Approximate values from a learned model (not first-principles results):

Task: estimate the ML-r²SCAN result for Ca2RhGa3 in Cm.
Answer: shear modulus μ 30.7 GPa

Q: What does ML-r²SCAN give for Ga4Co3Pt in Pmmm, No. 47?
A: The ΔHf is -0.26 eV atom⁻¹.

Q: What does ML-r2SCAN+rVV10 with HSE06 band edges give for C49 ZrSi2(021)/tetragonal CuAlS2(101) (remark: this method failed a lab check)?
A: The electron barrier height is 1.58 eV.

Q: What does ML-r²SCAN give for Ca2Ir3Al9 in Cmcm?
A: The estimated energy band gap is 0.00 eV.